Learned estimates of DFT results.

At the ML-r2SCAN level, Nb₅P₃ in #62 shows an energy of formation of -0.9 eV/atom.